# Learned estimates of DFT results for known or invented materials

crystal  symmetry  system  theory  remark  result
Cd5Ag4Ba2  Fmmm, #69  -  ML-DFT (PBEsol)  -  bulk modulus 49.6 GPa
amorphous Zr0.7La0.3O1.13N0.48 on monolayer MoS2  -  -  ML-r2SCAN with hybrid band edges  a learned potential made the glass; this method failed a lab check  electron barrier 2.37 eV
Sn2BeMgP4  I-4, #82  Sn-site Fe  ML-HSE06 hybrid DFT  further charges may be stable  transition level above valence band (0/-1) 0.35 eV
Al2CdSeS3(010) surface  P1, #1  from the bulk band edges  ML-r2SCAN+rVV10  -  ionization potential 7.10 eV
Ta2O5  I4/mmm, #139  neutral Ta vacancy, Ta-rich limit  ML-r2SCAN meta-GGA  -  formation energy 14.16 eV
CaVAsO6  P-31c  temperature: 300  ML-r2SCAN meta-GGA  -  mean lattice thermal conductivity with one isotope of each element at 300 K by the Boltzmann equation in r2SCAN 5.9 W/(m K)
Ti3C2Cl2/ML GaTe junction  -  -  ML-r2SCAN+rVV10 with HSE06 band edges  this method failed a lab check  electron barrier 1.04 eV
Mg3Cs4F10(001) surface  Cmce, #64  -  ML-r2SCAN meta-GGA  -  ionization potential 6.97 eV
Mg  R-3m  dilute Ba solute  ML-r2SCAN+rVV10  -  heat of solution from its element 1.24 eV
Cr  Im-3m  dilute Co solute  ML-r2SCAN meta-GGA  -  heat of solution from its element 0.55 eV
a-SiO2/a-HfO2 heterostructure with a ternary oxide interlayer of 75 cation% Yb and 25 cation% Ce  -  -  ML-r2SCAN meta-GGA  a learned potential made the glass; this method failed a lab check; the HfO2 is largely crystalline  threshold shift -0.298 V
WO3-SiO2-Al2O3 glass (molar ratio 61.1:33.7:5.3)  -  -  ML-r2SCAN+rVV10  a learned potential made the glass  Young's modulus 40.8 GPa
Fe(110)/ML BiOBr junction  -  -  ML-r2SCAN+rVV10  -  unrelaxed work of separation 0.62 J/m²
Al2IrRhFe2Hf2  P-4m2, #115  -  ML-HSE06 hybrid DFT  -  estimated band gap 0.98 eV
GeIrSe  P21  N on Se's site  ML-HSE06 hybrid DFT  further charges may be stable  transition level above valence band (0/-1) 0.35 eV
double-layer MnI2  -  -  ML-r2SCAN+rVV10  this method failed a lab check  work of separation 0.198 J/m²
ScV on amorphous HfO2  -  -  ML-r2SCAN meta-GGA  a learned potential made the glass; this method failed a lab check  effective work function 3.35 eV
SiO2-Sc2O3 glass (molar ratio 78.8:21.2)  -  -  ML-r2SCAN meta-GGA  a learned potential made the glass  formation energy -3.14 eV/atom
CaMn2(PO4)2  P21/c  (10-1) surface  ML-r2SCAN+U  -  surface energy 0.66 J/m²
Cd3Te2Se  Imm2, #44  -  ML-r2SCAN+rVV10  without LO-TO splitting  highest zone-center phonon frequency 178 cm⁻¹
CaNpFeCoSi4  P21/m  (211) surface  ML-r2SCAN meta-GGA  -  work function 3.80 eV
LaZn/amorphous Al2O3 interface  -  -  ML-r2SCAN meta-GGA  a learned potential made the glass; this method failed a lab check  effective work function 3.40 eV
bilayer KSe  -  -  ML-r2SCAN+rVV10  this method failed a lab check  work of separation 0.259 J/m²
CuCaZn2O4  P21/m  (102) surface  ML-r2SCAN meta-GGA  -  adsorption energy of S by r2SCAN 0.12 eV